Approximate values from a learned model.

[ML-HSE06, on the structure from r2SCAN+U] rhombohedral potassium vanadium oxide K3VO6 (R3, #146): ε_inf = 2.66
[ML-HSE06] trigonal barium strontium plutonium oxide Ba5Sr10Pu6O36 (P-3m1, #164): ε_inf = 3.96
[ML-r²SCAN] Ba3Al4S9 (R-3): optical dielectric constant calculated with r2SCAN = 4.40
[ML-r²SCAN] monoclinic Sr3O2(SO4) (P21/c, #14): ε_inf = 2.97
[ML-r2SCAN and r2SCAN+rVV10] triclinic C10H12O14Tm2 (P-1, #2): ε_inf = 2.69
[ML-r2SCANh] cubic cobalt oxide CoO2 (Pa-3, #205): ε_inf = 10.6
[ML-HSE06] hexagonal Pb7Sb8S19 (P63mc, #186): ε_inf = 10.7
[ML-r²SCAN] Pa3Be5Al9Zn2C14 (Cm): ε_inf = 10.8
[ML-HSE06] La2CuCrO6 (P-1): ε_inf = 5.83
[ML-r2SCAN0] orthorhombic RbLuSb2O7 (Ima2, #46): ε_inf = 3.23
[ML-HSE06] monoclinic ordered SnSe0.5S1.5 (Pm, #6): ε_inf = 6.97
[ML-HSE06] monoclinic WO(TeO4) (C2/m, #12): ε_inf = 4.66